Rough figures, taken from calculations and perturbed at random

{"formula": "monoclinic HfO2", "sg": "P21/c", "case": "N on O's site next to interstitial H", "xc": "approximate DFT-HSE06", "(0/−2) transition level above the valence band [eV]": 4.7}
{"formula": "alpha-Al2O3", "sg": "R-3c", "case": "Ca on Al's site next to Ge on Al's site", "xc": "approximate DFT-HSE06", "Eb for Ca_Al (q = 0) + Ge_Al (q = +1) -> (Ca_Al-Ge_Al) (q = +1) (positive means attraction) [eV]": 0.63}
{"formula": "diamond cubic silicon", "case": "Bi–vacancy pair (E center) (Bi_Si–V_Si)", "xc": "approximate DFT-HSE06", "Eb for neutral defects (positive means attraction) [eV]": 2.21}
{"formula": "4H-silicon carbide", "case": "C self-interstitial (C_i)", "xc": "approximate DFT-HSE06", "(0/−1) acceptor level above the valence band [eV]": 2.47}